{"compound": "monolayer TiS3 on Pd(100)", "method": "ML-r2SCAN+rVV10 with HSE06 band edges", "remark": "this method failed a lab check", "n-type SBH [eV]": 0.30}
{"compound": "BaRu2SiP", "space_group": "I4mm, tetragonal", "method": "ML-r²SCAN", "bulk modulus K [GPa]": 83}
{"compound": "amorphous Zr0.48Y0.43Hf0.09O1.027N0.506", "method": "ML-r²SCAN", "remark": "a learned potential made the glass", "static k value": 23.8}
{"compound": "Mo2B3", "space_group": "P6_3/mmc, hexagonal", "method": "ML-r²SCAN", "bulk modulus K [GPa]": 322}
{"compound": "ZnO(000-1)–VN interface", "method": "ML-r2SCAN with HSE06 band edges", "remark": "this method failed a lab check", "n-type SBH [eV]": -0.06}
{"compound": "Ca7Ni12WO32", "space_group": "P1, triclinic", "method": "ML-HSE", "estimated E_g [eV]": 2.07}
{"compound": "In2AsP(001)–PdIn interface", "method": "ML-r²SCAN", "energy per unit interface area [J/m²]": 0.80}
{"compound": "Ce2VO2Se2", "space_group": "C2/m, #12", "system": "Ce–Se antisite pair, charge: 0", "method": "ML-r²SCAN", "swap energy ΔE_swap for two nearby atoms [eV]": 7.31}